formula  symmetry  system  method  mean lattice thermal conductivity with one isotope of each element at 300 K by the Boltzmann equation in r2SCAN [W/(m K)]
KLi$_{2}$SbS$_{4}$  I-42m, tetragonal  temperature: 300  ML-r²SCAN  1.68